Calculated results with some random noise added

approximate HSE gives a complex of substitutional silicon on the hafnium site and substitutional tungsten on the hafnium site in monoclinic HfO2 [P21/c, monoclinic] a binding energy (positive if they attract) (Fermi level at the host's own trapped hole's level) of 0.34 eV.